Estimates, from a fitted model

# ML-estimated energy of formation [eV/atom]; ML-estimated highest optical phonon frequency [cm-1]; ML-estimated compression modulus [GPa]; ML-estimated average atomic volume [Å³/atom]
cubic Ni2 Si1 Ti1 (Fm-3m), -0.66 309 180 12.09
Cu1 O4 Se1, -0.82 937 54 12.29
Li1 Mg3, -0.06 302 30 21.9
Gd5 In3, -0.55 153 52 28.8
Al6 Hf7, -0.44 431 120 18.90
Pnma InCl3, -1.40 309 14 26.4
Nb2.94Ta0.06Si, -0.37 292 180 16.83
Li1 Rh7, -0.09 304 230 13.55